SnInLaGe (Pmmm) by ML-DFT (r2SCAN) → estimated band gap 0.00 eV
P63/mmc MoTe2(0001) on Cmcm Gd3NbO7(100), fit 2 by ML-r2SCAN+rVV10 (remark: this method failed a lab check) → work of separation 0.41 J/m²
Ho₂TeSe₂ (Immm), Te self-interstitial (Teᵢ) by ML-hybrid DFT (HSE06) (remark: further charges may be stable; 4f levels left out) → transition level above valence band (0/-1) 1.85 eV
non-crystalline Al₀.₄₅La₀.₃Si₀.₂₅O₁.₆₃ by an ML model of a learned potential → density 3.96 g/cm³
TiC₂S₆ (P2₁/c), (102̄)-oriented surface by ML-r2SCAN+rVV10 → surface energy 0.24 J/m2
HgNiTeS (R3m) by ML-r2SCAN+rVV10 → estimated band gap 0.00 eV
non-crystalline phosphorus calcium oxynitride (P₀.₈₄Ca₀.₁₆O₀.₈₈₂N₀.₉₁₈) by ML-r2SCAN+rVV10 (remark: a learned potential made the glass) → formation energy -1.68 eV/atom
Rb₂NaSi₆Mo₃O₁₈ (C2/c) by ML-r2SCAN+U and HSE06 → static dielectric constant 6.53
AgNpSe2 (P21/c) by ML-r2SCAN and r2SCAN+rVV10 → electronic permittivity 10.2
NaSbO₃/CaTiO₃ heterojunction, pseudomorphic on PbHfO₃(001) by an ML model of a dielectric-dependent hybrid + SOC (remark: this method failed a lab check) → electron barrier from the first layer into the second 1.49 eV
CeCs₂I₂Br₄ (I4/mmm), at a temperature of 300 K by ML-r2SCAN+rVV10 → isotopically pure lattice thermal conductivity 0.34 W/(m K)
Fm-3m NiSi2(110) on Fm-3m CaF2(111) by ML-r2SCAN+rVV10 with HSE06 band edges (remark: this method failed a lab check) → electron barrier 3.27 eV
SiGe(110)–Ti₂Ga interface by ML-DFT (r2SCAN) → interface energy 0.38 J/m²
MgSb2F12 (P-1) by ML-r2SCAN+rVV10 (remark: without LO-TO splitting) → highest zone-center phonon 709 cm-1
Zn3Mo on amorphous ZrO2 by ML-DFT (r2SCAN) (remark: a learned potential made the glass; this method failed a lab check) → effective work function 3.91 eV
ZrBiSe₂ (P2/c) by ML-DFT (r2SCAN) → plasma frequency 4.14 eV